Surrogate-model predictions

With ML-predicted HSE06, we obtain for a complex of an As_O substitution and an aluminum interstitial in α-Al2O3 [R-3c] (remark: shallow levels aren't counted) a transition level above valence band (0/-2) of 8.04 eV.
With surrogate HSE06, we obtain for the first-neighbour pair formed by the Si_i defect and one B atom in place of a host Zr atom in ZrSiO4 [I41/amd] a binding energy associated with B_Zr(-1) + Si_i(+4) → B_Zr–Si_i(+3) of 4.73 eV.
With ML-HSE06, we obtain for the nearest-neighbour pair of the Fe_Ti substitutional defect and a vacant O site in anatase (TiO2) a binding energy for E_F pinned at the host's own trapped hole's level of -0.03 eV.
Calculations on a complex of zinc in place of one tin atom and a carbon interstitial in tetragonal rutile SnO2 with ML-estimated HSE06 (remark: shallow levels aren't counted) yield a location of ε(+3/+2) above the valence band edge of 0.01 eV.
Calculations on phosphorus in place of one silicon atom paired with an iron interstitial in c-Si with ML-estimated HSE06 (remark: shallow levels aren't counted) yield a +1/0 level, VBM-referenced of 1.12 eV.
Calculations on migration of interstitial Ta in GaP [F-43m] (zinc-blende, charge +1) with surrogate r2SCAN yield a migration barrier of 1.57 eV.
With estimated HSE06, we obtain for the 1NN complex of Ag occupying one Zr site with the Sc_Hf substitutional defect in HfZrO4 [Pc] (an ordered alloy) (remark: shallow levels aren't counted) a -2/-3 level, VBM-referenced of 1.84 eV.
Calculations on one Hf atom in place of a host Mg atom with S at a site normally held by O as its nearest neighbour in rock-salt MgO with surrogate HSE06 yield a binding energy (positive if they attract) (between neutral defects) of 0.48 eV.
Calculations on the Re_Ga-V_Ga complex in zinc-blende GaAs [F-43m] with surrogate HSE06 (remark: shallow levels aren't counted) yield a depth of the -2/-3 level below the CBM of 0.04 eV.
Calculations on the Hf_Al-Al_i pair in wurtzite AlN [P63mc] with estimated HSE06 (remark: shallow levels aren't counted) yield a ε(+3/+2) above the valence band maximum of 2.78 eV.
With ML-estimated HSE06, we obtain for the Be_C-F_C complex in 4H-SiC [P63mc] (remark: shallow levels aren't counted) a 0/-1 ionization level above the VBM of 1.84 eV.
With ML-estimated HSE06, we obtain for Ca on Zr's site next to Hf on Zr's site in monoclinic ZrO2 (remark: shallow levels aren't counted) a 0/-2 ionization level above the VBM of 1.26 eV.